Estimated by a model fitted to DFT

ML-estimated HSE06 run on HfO2 (Pca21), N migration by the vacancy mechanism, polar orthorhombic, on O's site, paired with a vacancy of O, charge +1 finished: hopping barrier for long-range diffusion = 1.28 eV